Task: estimate the ML-r2SCAN+rVV10 result for SrGaP (#129).
Answer: Im ε_inter at ħω = 1.25 eV 7.4